The following values are all machine-learning estimates of the named functional's results, rather than calculations or measurements. Some random noise has been added.

Property: neutral-pair binding energy (positive when the pair is more stable than its separate neutral parts); system: Cu at an interstitial site with the Sb-on-Hf substitution as its nearest neighbour in Hf0.5Zr0.5O2 in hafnia's polar orthorhombic form, with Hf and Zr in alternate (001) planes; surrogate HSE06 value: 1.19 eV.
Using surrogate HSE06, we find that the pair dissociation energy (energy needed to split the neutral pair into isolated neutral defects) for a single C atom replacing Cu in the first coordination shell of one Li atom in an interstitial position in cuprite Cu2O is about 1.7 eV.
For the neutral-pair binding energy of the Ni interstitial as a nearest neighbour of interstitial Hf in zinc-blende BAs, surrogate HSE06 yields 1.18 eV.
For the B interstitial adjacent to B on the Sn sublattice in rutile SnO2, we find the surrogate HSE06 pair dissociation energy (energy needed to split the neutral pair into isolated neutral defects) to be about 4.94 eV.
Using surrogate HSE06, we find that the binding energy (neutral pair relative to its separate neutral parts, positive if bound) for a vacancy left by a missing Mo atom paired with Si on the Mo sublattice at nearest-neighbour distance in monolayer MoS2 is 1.4 eV.
Surrogate HSE06 puts the neutral binding energy (referenced to the two isolated neutral defects, positive if pairing is favoured) for a single Sr atom replacing Si in the first coordination shell of Bi at a site normally held by O in zircon, ZrSiO4 at 5.7 eV.
Applied to the F-on-O substitution and Bi substituting for O in adjacent positions in the SnO2 (P42/mnm) lattice, surrogate HSE06 gives the pair binding strength (energy by which the neutral pair lies below its separate neutral constituents) as 0.4 eV.
According to surrogate HSE06, the neutral binding energy (referenced to the two isolated neutral defects, positive if pairing is favoured) for Te substituting for C in the first coordination shell of Mo at an interstitial site in SiC (F-43m) equals 0.3 eV.
